Machine-learning estimates, not calculations

Compound & Symmetry & System & Theory & Result \\
\hline
theta-Al2O3 & C2/m & Si substituting for Al beside P replacing an O atom & estimated HSE06 & charge-neutral pair binding energy 4.43 eV \\
monoclinic HfO2 & P21/c & N on O's site next to interstitial Na & ML-predicted HSE06 & binding energy (positive if they attract) (N_O(+5) + Na_i(+1) → N_O–Na_i(+6)) -0.49 eV \\
diamond cubic Si & - & one Li atom in an interstitial position adjacent to Fe at an interstitial site & surrogate HSE06 & pair binding energy (Fe_i(0) + Li_i(+1) → Fe_i–Li_i(+1)) 0.17 eV \\